* Pb5Bi4 [C2/m, #12], (100) facet: ML-r2SCAN+rVV10 work function 3.93 eV
* DyCoGe2 [I4mm, #107]: ML-DFT (r2SCAN) plasma frequency 3.75 eV
* Co(0001) on Sc2O3(110) (bixbyite structure): ML-r2SCAN+rVV10 with HSE06 band edges electron barrier 2.24 eV
* CrTa3(VO4)6 [R3]: ML-r2SCAN+U and HSE06 static dielectric constant 15.1